These calculated values have been blurred a little, so none is exact

{"compound": "monoclinic HfO2", "space_group": "P21/c", "system": "S on O's site next to interstitial Cu", "method": "approximate HSE06", "remark": "S_O–Cu_i(+7) may not be converged; the host may rearrange around S_O–Cu_i(+7); a level of S_O–Cu_i may be missing", "binding energy Eb ((S_O-Cu_i)^{•••••••} formed from S_O^{••••} + Cu_i^{•••}, energy cost of separating the pair) [eV]": -1.35}
{"compound": "zinc-blende ZnS", "space_group": "F-43m", "system": "Al_Zn–V_Zn pair", "method": "approximate HSE06", "remark": "the host may rearrange around Al_Zn–v_Zn(+1)", "binding energy Eb ((Al_Zn-V_Zn)^{•} formed from Al_Zn^{•} + V_Zn^{×}, energy cost of separating the pair) [eV]": 0.12}
{"compound": "c-BAs", "system": "C_As–H_i pair", "method": "approximate HSE06", "binding energy Eb (neutral pair from neutral constituents, energy cost of separating the pair) [eV]": 2.44}
{"compound": "hexagonal La2O3", "space_group": "P-3m1", "system": "F on O's site next to Ge on La's site", "method": "approximate HSE06", "binding energy Eb ((F_O-Ge_La)^{×} formed from F_O^{•} + Ge_La′, energy cost of separating the pair) [eV]": 0.25}
{"compound": "zinc-blende Si0.5Ge0.5", "system": "C_Si–H_i pair, ordered alloy", "method": "approximate HSE06", "remark": "C_Si–H_i can rearrange into a lower defect; C_Si(0) can rearrange into a lower defect", "binding energy Eb (neutral pair from neutral constituents, energy cost of separating the pair) [eV]": 1.87}
{"compound": "m-ZrO2", "system": "Cl_O–Y_Zr pair", "method": "approximate HSE06", "binding energy Eb ((Cl_O-Y_Zr)^{×} formed from Cl_O^{•} + Y_Zr′, energy cost of separating the pair) [eV]": 0.74}
{"compound": "wurtzite GaN", "system": "B_Ga–F_i pair", "method": "approximate HSE06", "remark": "B_Ga–F_i can rearrange into a lower defect; F_i can rearrange into a lower defect", "binding energy Eb (neutral pair from neutral constituents, energy cost of separating the pair) [eV]": 1.21}
{"compound": "corundum (Al2O3)", "system": "Cl_O–V_Al pair", "method": "approximate HSE06", "remark": "Cl_O–v_Al(+3) can rearrange into a lower defect; Cl_O–v_Al can rearrange into a lower defect; v_Al(+2) can rearrange into a lower defect; the host may rearrange around v_Al(+2); v_Al can rearrange into a lower defect", "binding energy Eb ((Cl_O-V_Al)^{•••} formed from Cl_O^{•} + V_Al^{••}, energy cost of separating the pair) [eV]": 2.68}